Machine-learning estimates, not calculations

[estimated r2SCAN+rVV10] orthorhombic Nb₅B₆(010)/trigonal IrGe₄(101̄1) stack: work of separation = 3.6 J/m²
[estimated r2SCAN+rVV10] Ag(001) on top of Ti-terminated TiB₂(0001) (remark: this method has passed no lab check, and failed one on pairs that react): work of separation = 3.3 J/m²
[estimated r2SCAN+rVV10] face-centered cubic Pt(111)/tetragonal ZrH₂(112) stack: work of separation = 3.8 J/m²
[estimated r2SCAN+rVV10] Pm-3m HoHg(110) on Pm-3m Sr3BiN(110) (remark: this method failed a lab check: work of separation): work of separation = 1.3 J/m²
[estimated r2SCAN+rVV10] R-3c Ti2O3(0001) on Fd-3m YNi2(111): work of separation = 3.3 J/m²
[estimated r2SCAN+rVV10] cubic Cu₃Au(100)/skutterudite IrAs₃(100) stack (remark: this method failed a lab check: work of separation): work of separation = 2.5 J/m²
[estimated r2SCAN+rVV10] tetragonal LaOF(100)/tetragonal CuInSe₂(110) stack: work of separation = 1.1 J/m²
[estimated r2SCAN+rVV10] C2221 Y3TaO7(110) on C2/c BiVO4(110): work of separation = 1.1 J/m²
[estimated r2SCAN+rVV10] La(001) on Si3N4(10−10) (β-silicon nitride structure) (remark: this method failed its lab check): work of separation = 2.2 J/m²
[estimated r2SCAN+rVV10] face-centered cubic Ac(111)/hexagonal Al₅C₃N(0001) stack (remark: this method failed a lab check: work of separation): work of separation = 1.2 J/m²
[estimated r2SCAN+rVV10] α-Ga(100)/B2 NdZn(111) stack: work of separation = 2.3 J/m²
[estimated r2SCAN+rVV10] cubic TiC(100)/body-centered cubic Na(100) stack: work of separation = 0.9 J/m²
[estimated r2SCAN+rVV10] cubic FeNi₃(111)/body-centered cubic Na(110) stack: work of separation = 1.6 J/m²
[estimated r2SCAN+rVV10] Ce(001) on top of VSi₂(0001) (remark: this method has passed no lab check, and failed one on pairs that react): work of separation = 3 J/m²
[estimated r2SCAN+rVV10] hexagonal AuSn(101̄1)/cubic Nb₃Al₂C(100) stack: work of separation = 2.7 J/m²
[estimated r2SCAN+rVV10] P4/mmm NbIr(101) on Pnma PtSi(100): work of separation = 3.8 J/m²
[estimated r2SCAN+rVV10] hexagonal Ti₂GaC(0001)/tetragonal Mo₂B(101) stack: work of separation = 4.8 J/m²
[estimated r2SCAN+rVV10] Pm-3m NdZn(110) on Fd-3m Lu2Ti2O7(110) (remark: this method failed a lab check: work of separation): work of separation = 1.3 J/m²
[estimated r2SCAN+rVV10] hexagonal TaB₂(0001)/body-centered cubic Nb(110) stack: work of separation = 6.1 J/m²
[estimated r2SCAN+rVV10] P213 RhSi(110) on Fm-3m Li2S(110) (remark: this method failed a lab check: work of separation): work of separation = 0.8 J/m²
[estimated r2SCAN+rVV10] orthorhombic Nb₅B₆(010)/tetragonal Hf₃Si₂(100) stack: work of separation = 4.3 J/m²
[estimated r2SCAN+rVV10] cubic HfPdSn(100)/cubic Si(100) stack: work of separation = 2.5 J/m²
[estimated r2SCAN+rVV10] ε-Ni₃N(0001)/hexagonal Ta₂AlC(0001) stack: work of separation = 5.8 J/m²
[estimated r2SCAN+rVV10] tetragonal K₂PtCl₄(001)/rhombohedral AlF₃(011̄2) stack: work of separation = 0.2 J/m²